Predictions of a model fitted to DFT for possibly hypothetical materials

ML-HSE06 hybrid DFT predicts that Ca2SnS4 (Pnma) has an electronic permittivity of 4.3.

ML-r2SCAN+rVV10 with HSE06 band edges gives MoSe2 monolayer on a V (110) electrode (remark: this method failed a lab check) an electron barrier of 0.8 eV.